BaGe2Mn3 (No. 4); ML-r2SCAN; R(450 nm) 42.6 %